Estimated by a model fitted to DFT

formula & method & remark & work of separation [J/m²] \\
\hline
Fm-3m Ni(110) on P63/mmc ScTe(10-13) & estimated r²SCAN+rVV10 & - & 3.2 \\
antifluorite Na2O(111) with a hexagonal ScAl3C3(0001) overlayer & estimated r²SCAN+rVV10 & - & 2.2 \\
MgCu2-type ZrW2(110) with a hexagonal Nb2AlC(0001) overlayer & estimated r²SCAN+rVV10 & - & 4.8 \\
Pbcn Mo2C(010) on P63/mmc TiSe(10-10) & estimated r²SCAN+rVV10 & - & 2.5 \\
hexagonal TaSi2(0001) with a tetragonal Co2B(110) overlayer & estimated r²SCAN+rVV10 & - & 4.8 \\
orthorhombic ZnCl2(100) with an orthorhombic Ba3P4(010) overlayer & estimated r²SCAN+rVV10 & - & 1.2 \\
PtSi(111) with a Na(110) overlayer & estimated r²SCAN+rVV10 & this method has passed no lab check, and failed one on pairs that react & 1.7 \\
Pa-3 PdAs2(100) on Fd-3m Si(100) & estimated r²SCAN+rVV10 & this method failed a lab check: work of separation & 1.8 \\
cubic CdS(110) with a B1 NdS(100) overlayer & estimated r²SCAN+rVV10 & this method failed a lab check: work of separation & 1 \\
P63/mmc Ti2GaN(0001) on Fm-3m MgS(100) & estimated r²SCAN+rVV10 & this method failed a lab check: work of separation & 1.9 \\
tetragonal CoGa3(001) with a body-centered cubic W(110) overlayer & estimated r²SCAN+rVV10 & - & 3.9 \\
Hf(0001) on In2O3(0001) (corundum structure) & estimated r²SCAN+rVV10 & this method failed a lab check: a work of adhesion's change between two substrates & 4.9 \\
anosovite-type Ta3N5(110) with an orthorhombic ScGe(111) overlayer & estimated r²SCAN+rVV10 & this method failed a lab check: work of separation & 1.5 \\
tetragonal Mo2B(001) with a hexagonal Ti2GaC(0001) overlayer & estimated r²SCAN+rVV10 & - & 4.9 \\
orthorhombic Bi2S3(100) with a Cu3Au-type NbIr3(110) overlayer & estimated r²SCAN+rVV10 & this method failed a lab check: work of separation & 2.3 \\
hexagonal Ru(10-11) with an anti-ThCr2Si2-type La2BiO2(103) overlayer & estimated r²SCAN+rVV10 & - & 2.4 \\
P63/mmc NbSe2(0001) on Imm2 Cu2GeTe3(101) & estimated r²SCAN+rVV10 & - & 0.6 \\
trigonal Mg4Ta2O9(0001) with a MgCu2-type ZrW2(111) overlayer & estimated r²SCAN+rVV10 & this method failed a lab check: work of separation & 2.5 \\
orthorhombic K2SO4(001) with a hexagonal Dy(10-10) overlayer & estimated r²SCAN+rVV10 & this method failed a lab check: work of separation & 0.8 \\
hexagonal close-packed Lu(10-10) with a monoclinic Nb6C5(11-1) overlayer & estimated r²SCAN+rVV10 & - & 4.1 \\
cubic TiRu(110) with a cubic HoTl(110) overlayer & estimated r²SCAN+rVV10 & - & 3.1 \\
monoclinic TaSe3(001) with a Chevrel-phase Mo3Te4(10-11) overlayer & estimated r²SCAN+rVV10 & - & 0.4 \\
Fm-3m Pt(111) on Fm-3m BaF2(111) & estimated r²SCAN+rVV10 & this method failed a lab check: work of separation & 0.6 \\
MgCu2-type ZrW2(111) with a cubic ZrRu(111) overlayer & estimated r²SCAN+rVV10 & - & 5.1 \\